Surrogate-model predictions

formula; method; remark; result
CuSe2(010) grown on TiGa3(101); surrogate r²SCAN+rVV10; -; work of separation per unit area 1.96 J/m^2
TiH2(101) grown on YGa2(11-20); surrogate r²SCAN+rVV10; -; work of separation per unit area 1.91 J/m^2
P21/c Pd7Se2(001) on P4/mmm MnIr(112); surrogate r²SCAN+rVV10; -; work of separation per unit area 3.55 J/m^2
R-3m CsICl2(10-11) on Pnnm RuSb2(110); surrogate r²SCAN+rVV10; -; work of separation per unit area 1.13 J/m^2
P6/mmm LaZn5(0001) on Fd-3m Ge(111); surrogate r²SCAN+rVV10; this method failed a lab check: work of separation; work of separation per unit area 2.01 J/m^2
P63/mmc Ti3AlC2(0001) on P4mm PbTiO3(100); surrogate r²SCAN+rVV10; this method failed a lab check: work of separation; work of separation per unit area 3.24 J/m^2
TaC(100) grown on AgAlS2(110); surrogate r²SCAN+rVV10; this method failed a lab check: work of separation; work of separation per unit area 0.91 J/m^2
Ag3Sn(001) grown on TlF3(010); surrogate r²SCAN+rVV10; this method failed a lab check: work of separation; work of separation per unit area 2.29 J/m^2
NbAu2(11-20) grown on PtIn2(111); surrogate r²SCAN+rVV10; -; work of separation per unit area 2.24 J/m^2
TiIr3(111) grown on LaSb(100); surrogate r²SCAN+rVV10; -; work of separation per unit area 2.61 J/m^2
Au(001) on B-terminated Mo2B(001) (CuAl2 type); surrogate r²SCAN+rVV10; this method has passed no lab check, and failed one on pairs that react; interface separation energy 2.94 J/m^2
I-42m V3S(110) on Fm-3m Yb(111); surrogate r²SCAN+rVV10; -; work of separation per unit area 1.99 J/m^2
V2AlC(0001) grown on Sb2Te(0001); surrogate r²SCAN+rVV10; -; work of separation per unit area 2.14 J/m^2
Nb5Si3(110) grown on IrF3(10-14); surrogate r²SCAN+rVV10; this method failed a lab check: work of separation; work of separation per unit area 4.04 J/m^2
LaPt2(100) grown on TiC(100); surrogate r²SCAN+rVV10; -; work of separation per unit area 2.29 J/m^2
SrZn2P2(0001) grown on BeS(111)B; surrogate r²SCAN+rVV10; -; work of separation per unit area 1.21 J/m^2
ScSi(111) grown on TiO2(110) [P42/mnm]; surrogate r²SCAN+rVV10; this method failed a lab check: work of separation; work of separation per unit area 1.73 J/m^2
tetragonal BaTiO3(100) grown on PrOI(001); surrogate r²SCAN+rVV10; -; work of separation per unit area 0.4 J/m^2
ZnTiO3(0001) grown on SrCaGe(100); surrogate r²SCAN+rVV10; -; work of separation per unit area 2.16 J/m^2
Fd-3m LaNi2(111) on P-31m SrSb2O6(11-20); surrogate r²SCAN+rVV10; this method failed a lab check: work of separation; work of separation per unit area 3.04 J/m^2
I4/mmm ZrH2(101) on P-3m1 Ba3MgNb2O9(01-11); surrogate r²SCAN+rVV10; this method failed a lab check: work of separation; work of separation per unit area 1.65 J/m^2
P4/nmm LaOF(100) on F-43m BeSe(110); surrogate r²SCAN+rVV10; -; work of separation per unit area 0.42 J/m^2
Ca(001) on MgGa2O4(001) (spinel type); surrogate r²SCAN+rVV10; this method failed a lab check: a work of adhesion's change between two substrates; interface separation energy 1.3 J/m^2
P63/mmc Zr(0001) on P212121 Ag2GeO3(001); surrogate r²SCAN+rVV10; this method failed a lab check: work of separation; work of separation per unit area 3.89 J/m^2